{"formula": "NaV3S6", "sg": "P-1", "xc": "ML-r2SCAN", "formation energy [eV per atom]": -1.1}
{"formula": "Zn4PoS2Se", "sg": "I-4", "xc": "ML-HSE06+D3", "formation energy [eV per atom]": -0.7}
{"formula": "Sc5TiNi6", "sg": "Immm", "xc": "ML-r2SCAN", "formation energy [eV per atom]": -0.4}
{"formula": "NaInGeSe4", "sg": "I-4", "xc": "ML-r²SCAN+rVV10", "formation energy [eV per atom]": -0.7}